Predictions of a model fitted to DFT for known or invented materials:

* AuVS2 (space group P63/mmc): ML-r²SCAN+rVV10 electron effective mass 0.60 m_e
* a-Al0.45Hf0.31Zr0.24O1.78: ML-r²SCAN with HSE06's shift (remark: a learned potential made the glass; this method failed a lab check) estimated Tauc gap 5.47 eV